This document contains no calculations or measurements, only machine-learned estimates of what each named method would give. Some random noise has been added.

Density functional theory with ML-estimated DFT-HSE06 puts the E_bind for neutral defects (positive = bound) for a pair made of a Sn substitutional and the Cl interstitial (Sn(Si)–Cl(i)) in diamond cubic Si (Fd-3m) at -0.8 eV.
Estimated binding energy (positive if bound) for neutral pair from neutral constituents for the Bi–vacancy complex (Bi_{Ge}–V_{Ge}) in zincblende Si0.5Ge0.5 (alloy with ordered site occupancy) (ML-estimated DFT-HSE06): 2.0 eV.
The short answer is that the ML-estimated DFT-HSE06 interstitial trapping energy (energy before capture minus energy after, neutral charge states throughout) for germanium containing Ag at an interstitial site attached to the vacancy-dopant cluster Se2V is about 3.33 eV.
For interstitial C neighboring a substitutional Fe impurity in elemental silicon (Si), ML-estimated DFT-HSE06 gives the binding energy of the complex (neutral pair from neutral constituents, positive = bound) as 2.16 eV.
The ML-estimated DFT-HSE06 result for the binding energy Eb (positive if bound) for neutral pair from neutral constituents of the (Cᵢ + Mg_Si) complex in Si-I is 2.70 eV.
Method: ML-estimated DFT-HSE06; property: binding energy (energy cost of separating the pair) for neutral pair from neutral constituents; structure: Au on Si's site next to Na on Si's site in zinc-blende SiGe (F-43m, an ordered alloy); value: 0.8 eV.
